Calculated results with some random noise added

- zinc blende AsGa (F-43m), Mg$_{i}$ diffusion, q = +2: approximate HSE06 barrier to long-range migration in three dimensions 0.97 eV